A fitted model's guesses for possibly hypothetical materials (not calculations).

cubic SrZrO$_3$(100)/tetragonal AlInAs$_2$(001) [zincblende (100)] was studied in ML-r2SCAN+rVV10 with HSE06 band edges, where its band offset VBM(film) − VBM(substrate) equals -2.01 eV.
Y$_4$In (C2/m, No. 12) was studied in ML-DFT-r2SCAN, where its ρ(300 K) equals 110 μΩ·cm.
Within ML-DFT-r2SCAN, Ag2CuPS4 (I-4) is found to have an electronic dielectric permittivity ε$_{el}$ (r2SCAN meta-GGA) of 7.34.
Pnma SrY2O4(001) on R-3c Al2O3(0001) was studied in ML-r2SCAN+rVV10 with HSE06 band edges, where its band offset VBM(film) − VBM(substrate) equals 0.90 eV.
P on As's site in Sr3Mg2Cu2As4 (P-3m1) was studied in ML-DFT-HSE06 (remark: further charges may be stable), where its acceptor level (0/-) above E$_v$ equals 1.16 eV.
Rh on Cu's site in Cu2CdGeS4 (I-42m) was studied in an ML model of the study of a defect (r2SCAN, against HSE06's band edges) (remark: further charges may be stable), where its defect formation energy for a midgap Fermi level, minimized over the allowed atomic chemical potentials equals 2.04 eV.
Within ML-DFT-HSE06, AgNb$_2$O$_6$ (P$\bar{1}$, No. 2) is found to have an ε$_{inf}$ of 6.07.
Within ML-DFT-r2SCAN, Ba$_3$Sr$_2$Ca$_2$Mg$_3$Au$_2$ (P$\bar{3}$m1, No. 164) is found to have a shear modulus G of 8.3 GPa.
Within an ML model of a dielectric-dependent hybrid with spin–orbit coupling, the Ba$_{0.5}$Ca$_{0.5}$Zr$_{0.25}$Sn$_{0.75}$O$_3$/BaHf$_x$Sn$_{1-x}$O$_3$ (x = 0.5) heterojunction, strained to PbZr$_{0.25}$Sn$_{0.75}$O$_3$ (001) (remark: this method failed a lab check) is found to have a band offset VBM(first layer) − VBM(second layer) of -0.11 eV.
Pb(CO$_3$)$_2$ (Pa$\bar{3}$, No. 205) was studied in ML-DFT-r2SCAN, where its ΔH$_f$ equals -1.24 eV/atom.
A neutral Sc vacancy in Sc$_3$HfAu$_4$ (R$\bar{3}$m, No. 166) (Sc-rich growth conditions) was studied in ML-DFT-r2SCAN, where its formation energy E$_f$ equals 1.87 eV.
Within ML-DFT-r2SCAN, Zr5Ge3 on ZnSe(110) is found to have a γ$_{int}$ of 0.08 J/m^2.
WNi4 on AlSb(110) was studied in ML-r2SCAN with HSE06 band edges (remark: this method failed a lab check), where its E$_c$ − E$_F$ at the interface equals 0.93 eV.
Within ML-DFT-r2SCAN, the (111) face of Y$_2$Au$_4$IrB$_4$ (Fmmm, No. 69) is found to have a vacuum work function of 4.09 eV.
Within ML-r2SCAN+rVV10, the (112) face of TaW$_3$Si$_8$ (P4/mmm, No. 123) is found to have a surface energy σ of 2.65 J/m^2.
Within ML-DFT-r2SCAN, a dilute solid solution of yttrium in face-centered cubic palladium is found to have a heat of solution ΔH$_{sol}$ from the pure element of -3.40 eV.
La3Ag3Pd2Pt (P-62m) was studied in ML-DFT-r2SCAN, where its shear modulus G equals 25.1 GPa.
Within ML-DFT-r2SCAN, Ti$_2$TlMo$_6$Se$_{11}$ (Cm, No. 8) is found to have a plasma frequency of 0.83 eV.
The (110) face of LaPdAl$_3$ (I4mm, No. 107) was studied in ML-DFT-r2SCAN, where its surface energy σ equals 1.36 J/m^2.
the GaAs$_{1-x}$Sb$_x$ (x = 0.1875)/Al$_x$Ga$_{1-x}$P (x = 0.3125) heterojunction, strained to GaP (001) was studied in ML-HSE06 with spin–orbit coupling (remark: this method failed a lab check), where its band offset CBM(second layer) − CBM(first layer) equals 0.01 eV.
Within ML-DFT-HSE06, the (110) surface of CaSiO3 (C2/c) (from the bulk band edges) is found to have an ionization potential (IP) of 8.11 eV.
The (102) face of FeHfO$_3$ (Pnma, No. 62) was studied in ML-r2SCAN+U, where its surface energy σ equals 1.28 J/m^2.
Within ML-r2SCAN+rVV10 with HSE06 band edges, cubic LiCl(100)/tetragonal SnO$_2$(110) is found to have a band offset VBM(film) − VBM(substrate) of 0.46 eV.
Within ML-DFT-r2SCAN, the a-SiO$_2$/a-HfO$_2$ interface with Ti–Ra oxide interlayer (cation ratio 75:25) (remark: a learned potential made the glass; this method failed a lab check; the HfO2 is largely crystalline) is found to have a ΔV$_{th}$ of -0.479 V.